Estimates for ideal, clean interfaces

Fe$_{3}$Al(100) [Fm$\bar{3}$m] grown on KCl(100) [Fm$\bar{3}$m] was studied in ML-estimated r²SCAN+rVV10 (remark: this method failed a lab check: work of separation), where its W$_{sep}$ equals 0.5 J m⁻².
RuAl(110) on a Sr-terminated SrVO$_{3}$(001) substrate was studied in ML-estimated r²SCAN+rVV10 (remark: this method has passed no lab check, and failed one on pairs that react), where its W$_{sep}$ equals 1 J m⁻².
Within ML-estimated r²SCAN+rVV10, Au(111) [Fm$\bar{3}$m] grown on TiAl(001) [P4/mmm] is found to have a W$_{sep}$ of 4 J m⁻².
Na(111) [Im$\bar{3}$m] grown on Ag(111) [Fm$\bar{3}$m] was studied in ML-estimated r²SCAN+rVV10, where its W$_{sep}$ equals 1.1 J m⁻².